ML-r2SCAN+rVV10 gives P63/mmc MoSe2(0001) on P21/m ZrS3(001) (remark: this method failed a lab check) a work of separation of 0.30 J/m².

ML-r2SCAN+rVV10 gives Ni3S2(01-12) (R32)/Ba5Ta4O15(0001) (P-3m1) (remark: this method failed a lab check) a work of separation of 0.71 J/m².

ML-r2SCAN+rVV10 gives Ag(100) (Fm-3m)/CuAlS2(101) (I-42d) (remark: this method failed a lab check) a work of separation of 0.97 J/m².

ML-r2SCAN+rVV10 predicts that P21/m ZrS3(001) on P-6m2 WC(11-20), fit 2 (remark: this method failed a lab check) has a work of separation of 1.99 J/m².